| compound | space group | theory | remark | result |
|---|---|---|---|---|
| rhombohedral Ni3S2 (01-12)/hexagonal ZnO (0001)A | - | ML-r²SCAN+rVV10 | this method failed a lab check | interface separation energy 1.80 J/m^2 |
| Hg8Se7S | F-43m | ML-r²SCAN+rVV10 | - | estimated band gap 0.00 eV |
| Si13H20Br2O5 | P1 | ML-r²SCAN+rVV10 | - | conduction-band effective mass 2.63 m₀ |
| CdIn2Ga | Cmc21 | ML-r²SCAN | - | formation energy per atom 0.06 eV/atom |